formula, symmetry, theory, work function Φ [eV]
HfScC2 (10-14) surface, R-3m, ML-r2SCAN, 4.45
LaAuBi2 (1 0 0) surface, P4/nmm, ML-r2SCAN+rVV10, 3.83
SrMg (1 0 1) surface, P4/nmm, ML-r2SCAN+rVV10, 2.81
Ta2Si4InGe (1 0 3) surface, I4_1/amd, ML-r2SCAN, 4.42
Ti4Pu2O (1 0 0) surface, Fd-3m, ML-r2SCAN, 3.06
AsFeAl4Si2 (1 0 2) surface, P4/mmm, ML-r2SCAN, 4.39
Hf2GeN (10-12) surface, P6_3/mmc, ML-r2SCAN, 3.74
Ni4Al11 (0 0 1) surface, P-1, ML-r2SCAN, 4.34
Zr2Rh3Cu4 (0 0 1) surface, P4mm, ML-r2SCAN, 4.51
Y2RhAs2 (0001) surface, P6_3/mmc, ML-r2SCAN, 4.05
Ni2Pd6Cu (0 1 1) surface, Fmmm, ML-PBEsol, 4.93
K3Cr2N2 (1 0 1) surface, Immm, ML-LDA, 2.29